Estimates, from a fitted model

ML-estimated volume per atom [Å³]:
NaZnB₃H₁₂ 10.1
Ag₃BS₃ [Pnma] 19.0
SrYb₃ZrV₃O₁₅ 13.7
CuH₂Pb₂N₃O₂ 14.3
CsBa₄Al₂B₈Br₃O₁₈ 15.0
Cr₂AlC₀.₉₃N₀.₀₇ 11.2
MgCeCuS₃ [Pnma] 20
PH₆Pt₂SeN₃O₄ 11.3
FeCuCCl₄O 22
GdHW2O8 12.1
BiN6Se8O5 19.6
RePtOF9 14.0
Sr(Rh3S4)2 16.7
Rb₃Mo₂Te₉ 36
Os₅Ge₀.₆C₁₈.₄O₁₉ 16.5
Ba₀.₄La₀.₆B₆ [Pm3̄m] 10.5